Estimated by a model fitted to DFT

Q: What does ML-estimated HSE06 give for a nearest-neighbor pair of a C atom at an interstitial site and P at a Si site in zinc-blende SiGe [F-43m] (an ordered alloy)?
A: The binding energy of the +1 complex is 0.38 eV.